Values estimated by a neural network for possibly hypothetical materials (not simulated directly)

ML-r2SCAN+rVV10 run on amorphous SiN:H (59 at.% Si, 29 at.% N and 12 at.% H, 2.428 g/cm3) (remark: a learned potential made the glass) finished: bond length averaged over all bonds = 2.02 Å
ML-r2SCAN+rVV10 run on amorphous Ti70Ni17Pb13 oxide (remark: a learned potential made the glass) finished: bond length averaged over all bonds = 2.06 Å
ML-DFT-r2SCAN run on CoZrGe glass (atomic ratio Co:Zr:Ge = 80:16:4) (remark: a learned potential made the glass) finished: bond length averaged over all bonds = 2.63 Å
ML-r2SCAN+rVV10 run on amorphous Zr₁₈Hf₁₃Ge₂.₃O₆₆.₇ (remark: a learned potential made the glass) finished: bond length averaged over all bonds = 2.11 Å
ML-r2SCAN+rVV10 run on amorphous SbTeSe (atomic ratio Sb:Te:Se = 13:38:49) (remark: a learned potential made the glass) finished: bond length averaged over all bonds = 2.65 Å
ML-r2SCAN+rVV10 run on amorphous Al₂₃Hf₁₀Ti₄.₁O₆₂.₈ (remark: a learned potential made the glass) finished: bond length averaged over all bonds = 1.93 Å
ML-r2SCAN+rVV10 run on amorphous Si74Y20B6 oxide (remark: a learned potential made the glass) finished: bond length averaged over all bonds = 1.80 Å
ML-r2SCAN+rVV10 run on amorphous Si–Mg–O–N (24.9 at.% Si, 19.6 at.% Mg, 27.8 at.% O and 27.8 at.% N) (remark: a learned potential made the glass) finished: bond length averaged over all bonds = 1.88 Å
ML-r2SCAN+rVV10 run on amorphous Hf82La11Si7 oxynitride with 44% N (remark: a learned potential made the glass) finished: bond length averaged over all bonds = 2.16 Å
ML-r2SCAN+rVV10 run on amorphous Si70Zr30 oxynitride with 7% N (remark: a learned potential made the glass) finished: bond length averaged over all bonds = 1.80 Å
ML-r2SCAN+rVV10 run on amorphous SnAsTeSe (atomic ratio Sn:As:Te:Se = 9:51:32:8) (remark: a learned potential made the glass) finished: bond length averaged over all bonds = 2.64 Å
ML-r2SCAN+rVV10 run on amorphous Si69Ba15Al10P6 oxide (remark: a learned potential made the glass) finished: bond length averaged over all bonds = 1.93 Å